Within ML-r2SCAN+rVV10, the (10$\bar{1}$0) Gd$_{2}$YHO$_{3}$IF surface (space group P$\bar{3}$m1) is found to have a surface formation energy of 0.82 J m⁻².

the (101) Y$_{15}$Hf$_{12}$Sc$_{8}$N$_{40}$ surface (space group I4/mmm) was studied in ML-r2SCAN meta-GGA, where its workfunction equals 4.24 eV.

amorphous 42GeO$_{2}$·32PbO·18SiO$_{2}$·8ZnO was studied in ML-r2SCAN with HSE06's shift (remark: a learned potential made the glass; this method failed a lab check), where its estimated E$_{Tauc}$ equals 4.11 eV.

amorphous Al$_{6}$Se$_{94}$ was studied in ML-r2SCAN+rVV10 (remark: a learned potential made the glass), where its formation energy equals -0.02 eV per atom.

Within ML-r2SCAN+rVV10 with HSE06 band edges, $\mathrm{V_{P}}$ in C$_{18}$H$_{6}$F$_{6}$P$_{2}$O$_{4}$ (space group P2$_{1}$/c) (remark: further charges may be stable) is found to have an ε(1-/0) − E$_{v}$ of 2.44 eV.

Within ML-r2SCAN+rVV10, orthorhombic yttrium monosilicide (001) on top of trigonal AgScSe$_{2}$(0001) (remark: this method failed a lab check) is found to have an interfacial work of separation of 1.54 J m⁻².

LiMgAlSe3 (space group Cc) was studied in ML-r2SCAN meta-GGA, where its bulk modulus B equals 42.2 GPa.

BaLi$_{10}$Al$_{4}$As$_{6}$P$_{2}$ (space group P2$_{1}$) was studied in ML-r2SCAN meta-GGA, where its bulk modulus B equals 48.1 GPa.

Within ML-r2SCAN+U, Mg5V6Mo4O10F30 (space group C2) is found to have an effective mass of holes of 23.1 m_0.

a trivanadium silicide/diamond(110) Schottky junction was studied in ML-r2SCAN with HSE06 band edges (remark: this method failed a lab check), where its electron injection barrier equals 4.25 eV.

Within ML-r2SCAN+rVV10, a neutral Sn vacancy in SnF4 (space group I-43m) (Sn-rich) is found to have a defect formation enthalpy ΔH$_{f}$ of 14.31 eV.

Within ML-HSE06 with spin–orbit coupling, the interface of SiGe (Ge fraction 0.375) with Al$_{0.125}$Ga$_{0.875}$As$_{0.75}$P$_{0.25}$, (001) orientation, at the in-plane lattice constant of Ge (remark: this method failed a lab check) is found to have a valence band offset E$_{v}$(Si$_{0.625}$Ge$_{0.375}$) − E$_{v}$(Al$_{0.125}$Ga$_{0.875}$As$_{0.75}$P$_{0.25}$) of 0.26 eV.

Within ML-HSE06 hybrid DFT, the (001) Ba$_{4}$Ru$_{3}$O$_{10}$ surface (space group Cmce) (from the bulk band edges) is found to have an ionisation energy of 5.06 eV.

Within ML-r2SCAN meta-GGA, Pd2Si on InGaP2(110) is found to have a specific interfacial energy of 0.89 J m⁻².

the yttrium(0001)/monolayer h-BN contact was studied in ML-r2SCAN+rVV10 with HSE06 band edges (remark: this method failed a lab check), where its electron injection barrier equals 1.44 eV.

AgRhF7 (space group Pnma) was studied in ML-r2SCAN meta-GGA, where its static k value equals 7.3.

Within ML-r2SCAN meta-GGA, a La$_{3}$In/SiGe(110) Schottky junction is found to have a specific interfacial energy of -1.37 J m⁻².

amorphous As20Ge15Se65 was studied in ML-r2SCAN with HSE06's shift (remark: a learned potential made the glass; this method failed a lab check), where its estimated E$_{Tauc}$ equals 1.72 eV.

cubic aluminum arsenide (110) on top of tetragonal InGaP$_{2}$(100) [zincblende (110)] was studied in ML-r2SCAN+rVV10 (remark: this method failed a lab check), where its interfacial work of separation equals 1.96 J m⁻².

Y$_{3}$Zn$_{3}$InGa$_{2}$Te$_{12}$ (space group P1) was studied in ML-r2SCAN meta-GGA, where its bulk modulus B equals 32.6 GPa.

Within ML-r2SCAN+rVV10, a two-layer AuI slab (remark: this method failed a lab check) is found to have a work of adhesion of 0.262 J m⁻².

Within ML-r2SCAN meta-GGA, Zr7Cu3C4 (space group Pm-3m) is found to have a shear modulus of 83 GPa.

Within ML-r2SCAN+rVV10, a two-layer NiAl$_{2}$S$_{4}$ slab (remark: this method failed a lab check) is found to have a work of adhesion of 0.273 J m⁻².

Ti7MnAl24 (space group P4mm) was studied in ML-r2SCAN meta-GGA, where its shear modulus equals 98 GPa.